A fitted model's guesses for real and hypothetical materials

* FeSe2 (001) on top of Ba2PdF6 (111): ML-r2SCAN+rVV10 with HSE06 band edges VBO (FeSe2 − Ba2PdF6) 2.10 eV
* I4/mmm Ba4As2O(001) on P4/mmm K2PtCl4(001): ML-r2SCAN+rVV10 with HSE06 band edges VBO (Ba4As2O − K2PtCl4) 2.61 eV
* CuSbS2 (001) on top of WSe2 (0001): ML-r2SCAN+rVV10 with HSE06 band edges VBO (CuSbS2 − WSe2) -0.49 eV
* Ba4Sb2O (001) on top of MgTi2O5 (001): ML-r2SCAN+rVV10 with HSE06 band edges VBO (Ba4Sb2O − MgTi2O5) 3.75 eV
* R-3 CaSnO3(0001) on C2/m In2Si2O7(110): ML-r2SCAN+rVV10 with HSE06 band edges VBO (CaSnO3 − In2Si2O7) 0.48 eV
* P63mc CdSe(11-20) on I41/amd CaCrO4(110): ML-r2SCAN+rVV10 with HSE06 band edges VBO (CdSe − CaCrO4) 2.67 eV
* P21/c ZnAs2(010) on I41/a BaWO4(112), fit 2: ML-r2SCAN+rVV10 with HSE06 band edges VBO (ZnAs2 − BaWO4) 4.09 eV
* In2O3 (100) on top of CaSe (100): ML-r2SCAN+rVV10 with HSE06 band edges VBO (In2O3 − CaSe) -2.14 eV